Estimates from a network trained on simulations for known or invented materials (not simulated directly):

compound & symmetry & system & functional & remark & result \\
\hline
amorphous Ge₁₀Se₉₀ & - & - & ML-r2SCAN+D3 & a learned potential made the glass & predicted band gap Eg excluding band-tail states 1.70 eV \\
amorphous La₂O₃-Bi₂O₃-Nb₂O₅ (molar ratio 47:41:12) & - & - & ML-r2SCAN+rVV10 & a learned potential made the glass & ΔE_form -2.68 eV atom⁻¹ \\
ordered Sr₀.₂₅Ca₀.₇₅Se & P4/mmm & - & ML-HSE06 & - & predicted Eg 2.98 eV \\
TmAcO3 & Pnma & interstitial Ac & ML-r2SCAN with HSE06 band edges & further charges may be stable; 4f levels left out & charge-state transition level (1+/0) referenced to the VBM 5.08 eV \\
amorphous Si₇₉Te₂₁ & - & - & ML-r²SCAN & a learned potential made the glass & static dielectric constant 13.6 \\
Li₂₉Hg₂O(CN₂)₁₅(NH₂) & P1 & - & ML-r²SCAN & - & rigidity modulus 13.8 GPa \\
Tc2Pd5Pa5 & C2/m & (10-1) surface & ML-r2SCAN+rVV10 & - & work function φ 3.68 eV \\
aluminum orthotantalate & C2/m & migration of the O vacancy, ion charge: -2, path: the easiest & ML-r2SCAN on a learned potential's paths & - & activation barrier for hopping 0.93 eV \\
Na2Ti6O13 & C2/m & - & ML-r2SCANh & - & static dielectric constant ε0 36.3 \\
Tm2Si2Se7 & C2/m & - & ML-r²SCAN & - & ΔHf -1.23 eV atom⁻¹ \\
Cs3ZnH5 & I4/mcm & Sn on Zn's site & ML-DD-RSH-CAM & further charges may be stable & charge-state transition level (0/1-) referenced to the VBM 4.52 eV \\
Sn solute in Al at 550 K & - & - & ML-r²SCAN & - & GB segregation free energy -0.67 eV \\
WBr2F10 & P21/c & - & ML-r2SCAN and r2SCAN+rVV10 & - & electronic part of the relative permittivity (εel) 2.52 \\
YGa₃P₄ & P4̄3m & Y-site Mg & ML-DD-RSH-CAM & further charges may be stable & charge-state transition level (0/1-) referenced to the VBM 0.23 eV \\
β-(AlₓGa₁₋ₓ)₂O₃ (x = 0.25)/β-Al₁.₂₅In₀.₂₅Ga₀.₅O₃ heterojunction, (2̄01) orientation, at the in-plane lattice constant of β-AlGaO₃ & - & - & an ML model of a dielectric-dependent hybrid + spin-orbit coupling & this method failed a lab check & CBO (β-Al₁.₂₅In₀.₂₅Ga₀.₅O₃ relative to β-Al₀.₅Ga₁.₅O₃) 0.39 eV \\
amorphous In54Ge26Sn20 oxide & - & - & ML-r²SCAN & a learned potential made the glass & static dielectric constant 13.9 \\